Surrogate-model predictions for materials that may not exist:

With ML-r2SCAN with spin–orbit coupling, we obtain for CdN2H6Br2 (space group C2/m, No. 12) a r2SCAN-calculated gap including spin-orbit effects of 3.7 eV.

Calculations on Se9H18ClNS2 (space group P21) with ML-r2SCAN with spin–orbit coupling yield a r2SCAN-calculated gap including spin-orbit effects of 2.1 eV.